Estimates from a network trained on simulations (not first-principles results).

Compound & Symmetry & Method & Modulus of rigidity [GPa] \\
\hline
Zn$_8$RuSc$_2$ & P4/mmm, No. 123 & ML-r2SCAN & 41.0 \\
MoNb$_2$MnAs$_2$ & Pnma, No. 62 & ML-r2SCAN & 81 \\
CrV$_4$GeC$_2$ & P$\bar{6}$m2, No. 187 & ML-PBEsol & 125 \\
Mn$_4$NbGe$_2$ & P4$_2$/mnm, No. 136 & ML-r2SCAN & 54 \\
Tl3AlSb4 & P-43m & ML-r2SCAN & 19.6 \\
BiTe$_5$Pd$_5$Pb$_3$ & P$\bar{3}$m1, No. 164 & ML-r²SCAN+rVV10 & 21.1 \\
Pd$_4$Sc$_3$Si$_4$ & Immm, No. 71 & ML-r2SCAN & 76 \\
Al$_4$InAuSc & P4/mmm, No. 123 & ML-r2SCAN & 47.1 \\
NbCs$_2$F$_7$ & P$\bar{1}$, No. 2 & ML-r2SCAN & 6.9 \\
Na7Li7Pt12S13O13 & P-1 & ML-r²SCAN+U & 28.1 \\
Bi$_2$Ac$_5$O$_{12}$ & C2/m, No. 12 & ML-r2SCAN & 47.6 \\
W$_9$Mo$_3$Cd$_6$C$_{10}$ & P3m1, No. 156 & ML-PBEsol & 99 \\
TmCsS$_2$ & P6$_3$/mmc, No. 194 & ML-r²SCAN+rVV10 & 30.3 \\
Pt2AlSn4 & R-3m & ML-r2SCAN & 31.7 \\
In$_5$Cd$_2$TlScLiS$_{13}$ & P1, No. 1 & ML-r2SCAN & 16.5 \\
Ba2Ru3Pd & R-3m & ML-r2SCAN & 24.5 \\
Al$_2$MgSe$_4$ & Pc, No. 7 & ML-r²SCAN+rVV10 & 20.0 \\
Hf3ScNb2S12 & Pnnm & ML-r²SCAN+rVV10 & 28.7 \\
Mo$_2$Sc & P6$_3$/mmc, No. 194 & ML-r2SCAN & 44.1 \\
MnHg7I12 & Imma & ML-r²SCAN+rVV10 & 6.6 \\
NpAs3Pd2 & Fm-3m & ML-r²SCAN+rVV10 & 36.2 \\
In$_2$Y$_5$Si & Pbam, No. 55 & ML-r2SCAN & 35.1 \\
La3Cu9SiAg & R3m & ML-r2SCAN & 27.2 \\
Al$_3$AgMn$_2$ & C2/m, No. 12 & ML-r2SCAN & 55 \\